Machine-learning estimates for materials that may not exist (not simulated directly).

ML-DFT (r2SCAN) predicts that a-WSiBP (atomic ratio W:Si:B:P = 59:10:11:20) (remark: a learned potential made the glass) has a gravimetric density of 13.77 g/cm3.
ML-r2SCAN and r2SCAN+rVV10 gives NaBa3RuS6 in No. 167 an ε∞ of 7.61.
ML-DFT (r2SCAN) predicts that ordered AlAs0.5P0.5 in No. 82 has a predicted bandgap of 1.82 eV.
ML-DFT (r2SCAN) gives amorphous Ga60Mg40 oxide (remark: a learned potential made the glass) a formation energy E_f of -2.43 eV per atom.
ML-r2SCAN+rVV10 with HSE06 band edges gives P4/nmm CaHI(001) on P63/mmc InSe(0001) a barrier height for holes going from CaHI to InSe of -1.03 eV.
ML-DFT (r2SCAN) gives Al in Pt at 800 K a grain boundary segregation free energy of 0.00 eV.
ML-r2SCAN+rVV10 gives C20H22CdN8O6 in No. 2 a formation energy of -0.22 eV per atom.
ML-r2SCAN+rVV10 gives a-Si–La–O–N (36.9 at.% Si, 3.2 at.% La, 22.1 at.% O and 37.7 at.% N) (remark: a learned potential made the glass) a ΔEf of -1.76 eV per atom.
ML-DFT (r2SCAN) predicts that amorphous Fe55Ti27Zr13Ca5 (remark: a learned potential made the glass) has a ΔEf of 0.08 eV per atom.
ML-DFT (r2SCAN) gives Ba2LaIn in No. 123 a plasma frequency of 2.71 eV.
ML-r2SCAN+rVV10 with HSE06 band edges predicts that P63/mmc CaIn2P2(10-10) on R-3m SnSb2Te4(0001) has a barrier height for holes going from CaIn2P2 to SnSb2Te4 of 0.85 eV.
ML-r2SCAN with HSE06 band edges predicts that the V_Mg defect in ordered Mg0.5Cd0.5P2 in No. 22 (remark: further charges may be stable) has a (0/−1) CTL above the VBM of 0.53 eV.
ML-hybrid DFT (HSE06) gives a-GeSbSe (atomic ratio Ge:Sb:Se = 18:18:64) (remark: a learned potential made the glass) a predicted bandgap without tail states of 2.21 eV.
ML-hybrid DFT (HSE06) predicts that interstitial Ca in CaB2H8 in Ccce (remark: further charges may be stable) has a (+1/0) CTL above the VBM of 5.48 eV.
ML-DFT (r2SCAN) predicts that the (001) LaZrAl5 surface in No. 123 has a surface formation energy of 1.10 J/m2.
ML-hybrid DFT (HSE06) predicts that amorphous As92Sc8 oxide (remark: a learned potential made the glass) has a predicted bandgap energy with band tails included of 4.44 eV.